Surrogate-model predictions

Q: What does ML-estimated HSE06 give for the complex formed by Lu replacing Zr and Si replacing O in baddeleyite (ZrO2) (remark: shallow levels aren't counted)?
A: The transition level above valence band (+3/+1) is 3.03 eV.

Q: What does estimated HSE06 give for the complex formed by As replacing O and an O-site vacancy in rock-salt MgO (remark: shallow levels aren't counted)?
A: The transition level above valence band (+1/0) is 3.39 eV.